manganese tetraphosphide (No. 2), H in an interstitial position (H$_{\mathrm{i}}$); ML-r²SCAN with HSE06 band edges (remark: further charges may be stable); donor level (0/+) above E$_v$ 0.9 eV
Na3CeF8 (Pm-3m), (221) surface; ML-DFT (r2SCAN); r2SCAN-calculated hydrogen adsorption energy ΔE_H -1.9 eV
Cd2ZnI6 (Cm); ML-r²SCAN+D4; modulus of rigidity (G) 6 GPa
a-Hf$_{0.69}$La$_{0.31}$O$_{1.435}$N$_{0.273}$; ML-r²SCAN with HSE06's shift (remark: a learned potential made the glass; this method failed a lab check); predicted optical gap E$_{opt}$ from Tauc extrapolation 4.0 eV